crystal	space group	functional	formation enthalpy [eV/atom]
Ga₂AgRhLa	P4/nmm	ML-r2SCAN	-0.66
PdLa₄N	C2/c	ML-r2SCAN	-0.75
HfSc₈Si₂AgRh₄	P1̄	ML-r2SCAN	-0.76
KCuCrSe3	P21/m	ML-r2SCAN	-0.83